Task: estimate the ML-r²SCAN+rVV10 result for P6/mmm ScB2(10-11) on I-42d CuGaSe2(101) (remark: this method failed a lab check).
Answer: work of separation (WoS) 1.60 J/m2

Q: What does ML-r²SCAN+rVV10 give for PdGe (101)/BaNiF$_6$ (11$\bar{2}$0) (remark: this method failed a lab check)?
A: The work of separation (WoS) is 1.17 J/m2.

Task: estimate the ML-r²SCAN+rVV10 result for Ti$_2$AlC (0001)/HfN (100) (remark: this method failed a lab check).
Answer: work of separation (WoS) 2.96 J/m2

Q: What does ML-r²SCAN+rVV10 give for Fd-3m NdPt2(110) on P63/mmc Ti2AlC(0001) (remark: this method failed a lab check)?
A: The work of separation (WoS) is 4.06 J/m2.